Note: every value here is a machine-learned estimate of the named method's result; none was calculated or measured. Some random noise has been added.

In the case of In on Sn's site next to Sb on O's site in alpha-SnO (P4/nmm), the E_bind for neutral pair from neutral constituents (energy released on pairing) from ML-predicted HSE06 is about 0.4 eV.
Method: ML-predicted r2SCAN; property: interface segregation energy (referenced to the dopant inside the semiconductor, negative if the best interface site attracts it); structure: an interface between RhGe and Ge (001) containing the N interstitial (remark: an idealized interface); value: about -2.4 eV.
In the ML-predicted HSE06 description of Mo_i–Se_O in tetragonal STO, the association energy for neutral pair from neutral constituents (energy cost of separating the pair) is 0.62 eV.
The short answer is that the ML-predicted HSE06 E_bind (neutral pair from neutral constituents, > 0 is attractive) for Zn on Zr's site next to interstitial Mo in ZrSiO4 (I41/amd) is 6.6 eV.
For an interface between LaSi and SiGe (001) containing a substitutional Te atom (remark: an idealized interface), the solute segregation energy (energy with the dopant at its preferred interface site less that with it in the semiconductor) at the ML-predicted r2SCAN level of theory is -2.58 eV.
The predicted binding energy (positive if they attract) (between neutral defects) for Au on Si's site next to interstitial Co in diamond cubic Si (Fd-3m), using ML-predicted HSE06, is 1.3 eV.
ML-predicted r2SCAN | one Ni atom in an interstitial position at the interface of Zr<sub>5</sub>Si<sub>3</sub> on Si (111) (remark: an idealized interface) | segregation energy (energy change on moving the dopant from inside the semiconductor to its most stable interface site) | about -1.7 eV
The best-site segregation energy that ML-predicted r2SCAN assigns to one Cu atom in an interstitial position at the junction of Hf (hcp) and Si (001) (remark: an idealized interface) is -1.7 eV.
For an O_i-Zn_Si pair in quartz (silicon dioxide) (P3221), the ML-predicted HSE06 complex binding energy for neutral pair from neutral constituents (> 0 is attractive) is about 2.1 eV.
Entry for the Sb-Re pair (Sb_Zn–Re_Zn) in ZnO: ML-predicted HSE06 Eb (positive if bound) for neutral defects = 0.91 eV.
The ML-predicted r2SCAN functional places the dopant segregation energy (best interface site relative to the semiconductor interior, negative if the interface is preferred) for the PdSi/Si (110) interface with Ga occupying one Si site (remark: an idealized interface) at -1.2 eV.
At the ML-predicted HSE06 level, the binding energy of the complex (neutral pair from neutral constituents, > 0 is attractive) for Sc-site Ti next to Sc-site Y in cubic O3Sc2 is 1.14 eV.
Turning to the N-Bi pair (NO–BiO) in tetragonal SrTiO3, the ML-predicted HSE06 E_bind (neutral pair from neutral constituents, isolated defects minus complex) amounts to 1.1 eV.
The interfacial dopant segregation energy that ML-predicted r2SCAN assigns to substitutional C on the Si site at the buried interface of LaC<sub>2</sub>-covered Si (001) (remark: an idealized interface) is -0.6 eV.
The ML-predicted r²SCAN+rVV10 functional places the relaxed separation work (lower of the values for leaving the impurity on the film or on the substrate) for the Cu (111)/Sr-terminated SrMoO<sub>3</sub> (001) junction incorporating 2.5 H atoms per square nanometre (remark: this method has passed no lab check, and failed one on pairs that react) at about 1.2 J/m^2.
